cubic Rb<sub>2</sub>Se(110)/SiO<sub>2</sub>(110) [I-42d] by ML-r²SCAN+rVV10 (remark: this method failed a lab check) → ideal work of separation 1.41 J m⁻²
monolayer MoSi2N4 on NbC(100) by ML-r²SCAN+rVV10 → unrelaxed work of separation W<sub>sep</sub> 0.46 J m⁻²
CdSe<sub>0.1875</sub>S<sub>0.8125</sub>/GaSb grown on Al<sub>0.9375</sub>Ga<sub>0.0625</sub>Sb(001) by ML-HSE06 with spin–orbit coupling (remark: this method failed a lab check) → valence band offset E<sub>v</sub>(first layer) − E<sub>v</sub>(second layer) -1.65 eV
monoclinic Ga<sub>2</sub>BaSi<sub>2</sub>O<sub>8</sub> (space group C2/c), Mg<sub>Ga</sub> by ML-r²SCAN with HSE06 band edges (remark: further charges may be stable) → E(-1/0) - E<sub>VBM</sub> 2.06 eV
rhombohedral CsTlV<sub>2</sub>Cl<sub>8</sub> (cesium thallium vanadium chloride) (space group R-3) by ML-HSE06 hybrid DFT → estimated electronic band gap 2.93 eV
a-TeS (atomic ratio Te:S = 19:81) by an ML model of a learned potential → dens. 2.96 g cm⁻³
cubic Cs<sub>2</sub>LiScF<sub>6</sub> (cesium lithium scandium fluoride) (space group Fm-3m) by ML-r2SCAN meta-GGA → effective mass of a hole (m*<sub>h</sub>) 7.1 m_0
amorphous In52Ga35W13 oxide by ML-r²SCAN with HSE06's shift (remark: a learned potential made the glass; this method failed a lab check) → estimated Tauc gap 3.27 eV
monoclinic CuZnMgCl<sub>3</sub>F<sub>3</sub> (space group Cm) by ML-HSE06 hybrid DFT → electronic dielectric constant 2.69
monoclinic chromium antimony triselenide (space group P2<sub>1</sub>/m) by ML-r²SCAN+rVV10 → average linear thermal expansivity at T = 300 K 11.9 ppm/K
amorphous Sr45Zn35S20 oxide by ML-r2SCAN meta-GGA (remark: a learned potential made the glass) → low-frequency dielectric constant 11.4
tetragonal cesium monosilicide (space group I4<sub>1</sub>/acd) by ML-r2SCAN meta-GGA → estimated electronic band gap 1.47 eV